non-crystalline LaTiOx (La:Ti = 85:15) by ML-r2SCAN with HSE06's shift (remark: a learned potential made the glass; this method failed a lab check) => predicted Tauc gap 4.69 eV
non-crystalline Si-B-O-N (cation ratio Si:B = 75:25, N/(N+O) = 0.82) by ML-r2SCAN with HSE06's shift (remark: a learned potential made the glass; this method failed a lab check) => predicted Tauc gap 4.52 eV
non-crystalline SnGaInSiOx (Sn:Ga:In:Si = 39:22:22:17) by ML-r2SCAN with HSE06's shift (remark: a learned potential made the glass; this method failed a lab check) => predicted Tauc gap 2.79 eV
non-crystalline yttrium aluminum oxide (Al/(Y+Al) = 0.44) by ML-r2SCAN with HSE06's shift (remark: a learned potential made the glass; this method failed a lab check) => predicted Tauc gap 5.58 eV
non-crystalline AlSrHfOx (Al:Sr:Hf = 51:35:14) by ML-r2SCAN with HSE06's shift (remark: a learned potential made the glass; this method failed a lab check) => predicted Tauc gap 5.44 eV
non-crystalline Hf-Si-La-O-N (cation ratio Hf:Si:La = 42:30:28, N/(N+O) = 0.5) by ML-r2SCAN with HSE06's shift (remark: a learned potential made the glass; this method failed a lab check) => predicted Tauc gap 3.60 eV
non-crystalline SiZnCaZrOx (Si:Zn:Ca:Zr = 62:15:12:11) by ML-r2SCAN with HSE06's shift (remark: a learned potential made the glass; this method failed a lab check) => predicted Tauc gap 5.83 eV
non-crystalline WTiOx (W:Ti = 68:32) by ML-r2SCAN with HSE06's shift (remark: a learned potential made the glass; this method failed a lab check) => predicted Tauc gap 4.02 eV
non-crystalline zirconium titanium tellurium oxide (Ti/(Zr+Ti+Te) = 0.29, Te/(Zr+Ti+Te) = 0.17) by ML-r2SCAN with HSE06's shift (remark: a learned potential made the glass; this method failed a lab check) => predicted Tauc gap 4.05 eV
non-crystalline lanthanum scandium oxide (Sc/(La+Sc) = 0.47) by ML-r2SCAN with HSE06's shift (remark: a learned potential made the glass; this method failed a lab check) => predicted Tauc gap 5.19 eV
non-crystalline LaSiOx (La:Si = 76:24) by ML-r2SCAN with HSE06's shift (remark: a learned potential made the glass; this method failed a lab check) => predicted Tauc gap 5.42 eV
amorphous Ge8Te92 by ML-r2SCAN with HSE06's shift (remark: a learned potential made the glass; this method failed a lab check) => predicted Tauc gap 0.50 eV
non-crystalline InSiWMgOx (In:Si:W:Mg = 55:19:16:10) by ML-r2SCAN with HSE06's shift (remark: a learned potential made the glass; this method failed a lab check) => predicted Tauc gap 3.77 eV
non-crystalline Al–Ta–Te–Se (15 at.% Al, 9 at.% Ta, 45 at.% Te and 31 at.% Se) by ML-r2SCAN with HSE06's shift (remark: a learned potential made the glass; this method failed a lab check) => predicted Tauc gap 0.96 eV
amorphous Ta75Hf16Pd9 oxide by ML-r2SCAN with HSE06's shift (remark: a learned potential made the glass; this method failed a lab check) => predicted Tauc gap 4.42 eV
non-crystalline aluminum gallium oxide (Ga/(Al+Ga) = 0.43) by ML-r2SCAN with HSE06's shift (remark: a learned potential made the glass; this method failed a lab check) => predicted Tauc gap 4.21 eV
non-crystalline Ge–As–Sb–Se (4 at.% Ge, 22 at.% As, 3 at.% Sb and 71 at.% Se) by ML-r2SCAN with HSE06's shift (remark: a learned potential made the glass; this method failed a lab check) => predicted Tauc gap 1.55 eV
non-crystalline Si-Hf-O-N (cation ratio Si:Hf = 67:33, N/(N+O) = 0.32) by ML-r2SCAN with HSE06's shift (remark: a learned potential made the glass; this method failed a lab check) => predicted Tauc gap 4.42 eV
non-crystalline Ge–Sb–Se (53 at.% Ge, 24 at.% Sb and 23 at.% Se) by ML-r2SCAN with HSE06's shift (remark: a learned potential made the glass; this method failed a lab check) => predicted Tauc gap 0.33 eV
non-crystalline TiSiLaSrOx (Ti:Si:La:Sr = 33:32:23:12) by ML-r2SCAN with HSE06's shift (remark: a learned potential made the glass; this method failed a lab check) => predicted Tauc gap 4.56 eV
non-crystalline Ge–Te–Se (32 at.% Ge, 30 at.% Te and 38 at.% Se) by ML-r2SCAN with HSE06's shift (remark: a learned potential made the glass; this method failed a lab check) => predicted Tauc gap 0.91 eV
non-crystalline In–Sn–Se (23 at.% In, 23 at.% Sn and 54 at.% Se) by ML-r2SCAN with HSE06's shift (remark: a learned potential made the glass; this method failed a lab check) => predicted Tauc gap 0.91 eV
non-crystalline AlZrBSiOx (Al:Zr:B:Si = 51:26:15:8) by ML-r2SCAN with HSE06's shift (remark: a learned potential made the glass; this method failed a lab check) => predicted Tauc gap 5.56 eV
non-crystalline AlZrOx (Al:Zr = 62:38) by ML-r2SCAN with HSE06's shift (remark: a learned potential made the glass; this method failed a lab check) => predicted Tauc gap 5.45 eV